Surrogate-model predictions

Within ML-HSE06 hybrid DFT, the $\mathrm{Na_{Ti}}$-$\mathrm{Nb_{Ti}}$ complex in rutile titanium dioxide (remark: shallow levels aren't counted) is found to have a (0/-2) thermodynamic transition level above the valence band edge of 0.77 eV.
The $\mathrm{Ag_{Si}}$-$\mathrm{P_{C}}$ complex in 4H-silicon carbide was studied in surrogate HSE06 hybrid DFT (remark: shallow levels aren't counted), where its (0/-1) thermodynamic transition level above the valence band edge equals 1.23 eV.